{"formula": "NiGa contact to InAlAs2(001)", "xc": "ML-r²SCAN", "interfacial energy σ [J/m^2]": 1.0}
{"formula": "Eu contact to AlGaN2(0001)", "xc": "ML-r²SCAN", "interfacial energy σ [J/m^2]": 0.1}
{"formula": "Hf5Ga3 contact to AlGaAs2(110)", "xc": "ML-r²SCAN", "interfacial energy σ [J/m^2]": 0.3}
{"formula": "LaCu2 contact to In2AsP(001)", "xc": "ML-r²SCAN", "interfacial energy σ [J/m^2]": -1.5}
{"formula": "NbCrN contact to AlSb(110)", "xc": "ML-r²SCAN", "interfacial energy σ [J/m^2]": 0.4}
{"formula": "V3Rh contact to Si(001), with Al segregation", "xc": "ML-r²SCAN", "interfacial energy σ [J/m^2]": 0.5}
{"formula": "MoNi4 contact to AlN(0001)", "xc": "ML-r²SCAN", "interfacial energy σ [J/m^2]": 2.6}
{"formula": "VRh contact to GaP(001)", "xc": "ML-r²SCAN", "interfacial energy σ [J/m^2]": 0.2}
{"formula": "Y3Au2 contact to InAs(001)", "xc": "ML-r²SCAN", "interfacial energy σ [J/m^2]": -1.4}
{"formula": "ScNiSi on CdTe(001)", "xc": "ML-r²SCAN", "interfacial energy σ [J/m^2]": 0.3}
{"formula": "NiP3 contact to O-terminated diamond(001)", "xc": "ML-r²SCAN", "interfacial energy σ [J/m^2]": -1.1}
{"formula": "Rh2Sn contact to c-BN(001)", "xc": "ML-r²SCAN", "interfacial energy σ [J/m^2]": 4.6}
{"formula": "ScGe contact to Si(111), with As segregation", "xc": "ML-r²SCAN", "interfacial energy σ [J/m^2]": 0.4}
{"formula": "Nb3Au2 contact to AlN(0001)", "xc": "ML-r²SCAN", "interfacial energy σ [J/m^2]": 2.1}
{"formula": "YZn3 on GaN(10-10)", "xc": "ML-r²SCAN", "interfacial energy σ [J/m^2]": 0.5}
{"formula": "ScIr contact to GaP(110)", "xc": "ML-r²SCAN", "interfacial energy σ [J/m^2]": 0.5}
{"formula": "Pd3Sn contact to β-Ga2O3(-201)", "xc": "ML-r²SCAN", "interfacial energy σ [J/m^2]": 1.6}
{"formula": "MoNi3 contact to 3C-SiC(001)", "xc": "ML-r²SCAN", "interfacial energy σ [J/m^2]": 1.3}
{"formula": "NbPd3 contact to ZnTe(001)", "xc": "ML-r²SCAN", "interfacial energy σ [J/m^2]": 0.7}
{"formula": "NiSb2 contact to AlGaN2(0001)", "xc": "ML-r²SCAN", "interfacial energy σ [J/m^2]": 1.6}
{"formula": "Ti2Ga contact to β-Ga2O3(001)", "xc": "ML-r²SCAN", "interfacial energy σ [J/m^2]": -1.1}
{"formula": "La5Si3 contact to AlGaN2(000-1)", "xc": "ML-r²SCAN", "interfacial energy σ [J/m^2]": 0.4}
{"formula": "NiAs2 contact to AlAs(001)", "xc": "ML-r²SCAN", "interfacial energy σ [J/m^2]": 1.1}
{"formula": "AuCu contact to c-BN(001)", "xc": "ML-r²SCAN", "interfacial energy σ [J/m^2]": 4.9}